ML estimates for materials that may not exist:

When orthorhombic HgGeSe (010) [Cmme, orthorhombic] is calculated with ML-r²SCAN+rVV10, the surface energy is 0.29 J/m².

When triclinic RbCsPbSnBr2Cl4 (011) [P-1, triclinic] is calculated with ML-r²SCAN+rVV10, the surface energy is 0.22 J/m².